interface of InGaP (6.25% In) with SiGe (21.875% Ge), pseudomorphic on Si(001) | ML-HSE06 + SOC (remark: this method failed a lab check) | conduction band step from In$_{0.0625}$Ga$_{0.9375}$P to Si$_{0.78125}$Ge$_{0.21875}$ -0.4 eV
interface of InAs with ZnCdSe (18.75% Zn), pseudomorphic on GaAs(001) | ML-HSE06 + SOC (remark: this method failed a lab check) | conduction band step from InAs to Zn$_{0.1875}$Cd$_{0.8125}$Se 0.2 eV
interface of InGaAs (56.25% In) with AlAs, pseudomorphic on InP(001) | ML-HSE06 + SOC (remark: this method failed a lab check) | conduction band step from In$_{0.5625}$Ga$_{0.4375}$As to AlAs 0.6 eV
interface of In$_{0.1875}$Al$_{0.125}$Ga$_{0.6875}$As with AlAs, pseudomorphic on AlSb(001) | ML-HSE06 + SOC (remark: this method failed a lab check) | conduction band step from In$_{0.1875}$Al$_{0.125}$Ga$_{0.6875}$As to AlAs 0.5 eV
Hg0.625Cd0.375Te/Zn0.25Mg0.75Te on CdTe(001) | ML-HSE06 + SOC (remark: this method failed a lab check) | conduction band step from Hg$_{0.625}$Cd$_{0.375}$Te to Zn$_{0.25}$Mg$_{0.75}$Te 1.5 eV
interface of ZnSTe (75% Te) with CdMgSe (75% Cd), pseudomorphic on InP(110) | ML-HSE06 + SOC (remark: this method failed a lab check) | conduction band step from ZnS$_{0.25}$Te$_{0.75}$ to Cd$_{0.75}$Mg$_{0.25}$Se -0.8 eV
interface of InGaAs (68.75% In) with InAlAs (56.25% In), pseudomorphic on In$_{0.8125}$Al$_{0.1875}$As(001) | ML-HSE06 + SOC (remark: this method failed a lab check) | conduction band step from In$_{0.6875}$Ga$_{0.3125}$As to In$_{0.5625}$Al$_{0.4375}$As 0.5 eV
AlP0.75Sb0.25/GaP0.5Sb0.5 on Al0.9375Ga0.0625As(001) | ML-HSE06 + SOC (remark: this method failed a lab check) | conduction band step from AlP$_{0.75}$Sb$_{0.25}$ to GaP$_{0.5}$Sb$_{0.5}$ 0.5 eV
interface of AlGaAs (12.5% Al) with MgS$_{0.3125}$Se$_{0.4375}$Te$_{0.25}$, pseudomorphic on InP(001) | ML-HSE06 + SOC (remark: this method failed a lab check) | conduction band step from Al$_{0.125}$Ga$_{0.875}$As to MgS$_{0.3125}$Se$_{0.4375}$Te$_{0.25}$ 0.7 eV
AlAs0.75Sb0.25/Sn0.84375Ge0.15625 on AlAs(001) | ML-HSE06 + SOC (remark: this method failed a lab check) | conduction band step from AlAs$_{0.75}$Sb$_{0.25}$ to Sn$_{0.84375}$Ge$_{0.15625}$ -0.2 eV
interface of Cd$_{0.4375}$Mg$_{0.5625}$S$_{0.9375}$Se$_{0.0625}$ with MgS, pseudomorphic on Ge(110) | ML-HSE06 + SOC (remark: this method failed a lab check) | conduction band step from Cd$_{0.4375}$Mg$_{0.5625}$S$_{0.9375}$Se$_{0.0625}$ to MgS 0.8 eV
interface of In$_{0.125}$Al$_{0.5625}$Ga$_{0.3125}$N with InGaN (12.5% In), pseudomorphic on AlN(0001) | ML-HSE06 + SOC (remark: this method failed a lab check) | conduction band step from In$_{0.125}$Al$_{0.5625}$Ga$_{0.3125}$N to In$_{0.125}$Ga$_{0.875}$N -0.6 eV
interface of In$_{0.875}$Ga$_{0.125}$As$_{0.875}$Sb$_{0.125}$ with AlGaSb (87.5% Al), pseudomorphic on InAs(001) | ML-HSE06 + SOC (remark: this method failed a lab check) | conduction band step from In$_{0.875}$Ga$_{0.125}$As$_{0.875}$Sb$_{0.125}$ to Al$_{0.875}$Ga$_{0.125}$Sb 1.3 eV
interface of AlP with MgSSe (6.25% Se), pseudomorphic on GaAs(001) | ML-HSE06 + SOC (remark: this method failed a lab check) | conduction band step from AlP to MgS$_{0.9375}$Se$_{0.0625}$ 0.7 eV
interface of InAlAs (18.75% In) with ZnSeTe (37.5% Te), pseudomorphic on In$_{0.625}$Al$_{0.375}$As(001) | ML-HSE06 + SOC (remark: this method failed a lab check) | conduction band step from In$_{0.1875}$Al$_{0.8125}$As to ZnSe$_{0.625}$Te$_{0.375}$ -0.1 eV
interface of CdMgS (18.75% Cd) with InAlAs (93.75% In), pseudomorphic on In$_{0.55}$Ga$_{0.45}$As(001) | ML-HSE06 + SOC (remark: this method failed a lab check) | conduction band step from Cd$_{0.1875}$Mg$_{0.8125}$S to In$_{0.9375}$Al$_{0.0625}$As -1.0 eV
interface of AlAsP (56.25% P) with GaAsP (12.5% P), pseudomorphic on GaP(001) | ML-HSE06 + SOC (remark: this method failed a lab check) | conduction band step from AlAs$_{0.4375}$P$_{0.5625}$ to GaAs$_{0.875}$P$_{0.125}$ 0.5 eV
In0.125Al0.875P/AlAs on GaAs(001) | ML-HSE06 + SOC (remark: this method failed a lab check) | conduction band step from In$_{0.125}$Al$_{0.875}$P to AlAs 0.3 eV
interface of InAs with Cd$_{0.9375}$Mg$_{0.0625}$Se$_{0.8125}$Te$_{0.1875}$, pseudomorphic on GaSb(110) | ML-HSE06 + SOC (remark: this method failed a lab check) | conduction band step from InAs to Cd$_{0.9375}$Mg$_{0.0625}$Se$_{0.8125}$Te$_{0.1875}$ 0.5 eV
interface of CdZnO (12.5% Cd) with InAlN (18.75% In), pseudomorphic on ZnO(0001) | ML-HSE06 + SOC (remark: this method failed a lab check) | conduction band step from Cd$_{0.125}$Zn$_{0.875}$O to In$_{0.1875}$Al$_{0.8125}$N 1.0 eV
interface of InGaAs (25% In) with Al$_{0.4375}$Ga$_{0.5625}$As$_{0.3125}$P$_{0.6875}$, pseudomorphic on MgSe(110) | ML-HSE06 + SOC (remark: this method failed a lab check) | conduction band step from In$_{0.25}$Ga$_{0.75}$As to Al$_{0.4375}$Ga$_{0.5625}$As$_{0.3125}$P$_{0.6875}$ 0.5 eV
interface of Al$_{0.25}$Ga$_{0.75}$As$_{0.75}$P$_{0.25}$ with InP, pseudomorphic on InP(001) | ML-HSE06 + SOC (remark: this method failed a lab check) | conduction band step from Al$_{0.25}$Ga$_{0.75}$As$_{0.75}$P$_{0.25}$ to InP -0.2 eV
interface of Al$_{0.4375}$Ga$_{0.5625}$As$_{0.9375}$Sb$_{0.0625}$ with InAlAs (31.25% In), pseudomorphic on In$_{0.375}$Al$_{0.625}$As(001) | ML-HSE06 + SOC (remark: this method failed a lab check) | conduction band step from Al$_{0.4375}$Ga$_{0.5625}$As$_{0.9375}$Sb$_{0.0625}$ to In$_{0.3125}$Al$_{0.6875}$As 0.1 eV
In0.3125Ga0.6875As0.375Sb0.625/In0.1875Ga0.8125Sb on GaSb(001) | ML-HSE06 + SOC (remark: this method failed a lab check) | conduction band step from In$_{0.3125}$Ga$_{0.6875}$As$_{0.375}$Sb$_{0.625}$ to In$_{0.1875}$Ga$_{0.8125}$Sb 0.4 eV